compound  theory  remark  work of interfacial separation per unit area [J/m²]
NiSi(011) (MnP type)/Pt(001) interface  ML-r2SCAN+rVV10  this method failed a lab check  4.5
TiSi-terminated Ti₅Si₃(0001) (Mn5Si3 type)/Re(0001) interface  ML-r2SCAN+rVV10  this method failed a lab check  4.4
Sn(100) on WO3(−101) (monoclinic tungsten trioxide structure)  ML-r2SCAN+rVV10  this method failed a lab check  0.5
Co(0001) on Sr-ended SrMoO3(001) (cubic perovskite structure)  ML-r2SCAN+rVV10  this method failed a lab check  1.4
Zr-terminated SrZrO₃(101) (orthorhombic perovskite type)/Os(0001) interface  ML-r2SCAN+rVV10  this method failed a lab check  1.6
In(101) on CaWO4(112) (scheelite structure)  ML-r2SCAN+rVV10  this method failed a lab check  0.4
IrO₂(100) (rutile type)/Ni(001) interface  ML-r2SCAN+rVV10  this method failed a lab check  3.5
PtCoO₂(011̄2) (delafossite type)/Mo(110) interface  ML-r2SCAN+rVV10  this method failed a lab check  3.7